Rough figures, taken from calculations and perturbed at random.

With the approximate r2SCAN+rVV10 with HSE06 band edges functional, the valence-band offset (film minus the substrate) for Fd-3m C(100) on Pa-3 MgSe2(100) works out to -0.68 eV.
Within the approximate r2SCAN+rVV10 with HSE06 band edges approximation, the valence-band offset (film minus the substrate) for I-42d ZnSiAs2(100) on Pnma CaZrO3(010) takes the value about 3.35 eV.
The valence-band offset (film minus the substrate) for tetragonal Sr2ZnN2 (001) deposited on cubic PbSe (100), according to approximate r2SCAN+rVV10 with HSE06 band edges, is about -0.14 eV.
Here the valence-band offset (film minus the substrate) for rhombohedral BiI3 (01-12) deposited on tetragonal BaSrTi2O6 (110) [perovskite (100)] is given by approximate r2SCAN+rVV10 with HSE06 band edges as about 1.63 eV.
Applied to orthorhombic SrCaSi (001) deposited on orthorhombic FeP2 (010), approximate r2SCAN+rVV10 with HSE06 band edges gives the valence-band offset (film minus the substrate) as about 0.5 eV.
